A fitted model's guesses:

At the ML-r²SCAN with HSE06 band edges level, a tellurium interstitial (Teᵢ) in Li₆Te₂S in I4/mmm, no. 139 (under the most favorable growth conditions for the defect) (remark: further charges may be stable) shows a formation energy with Fermi level at valence band top (charge 0) of 2.42 eV.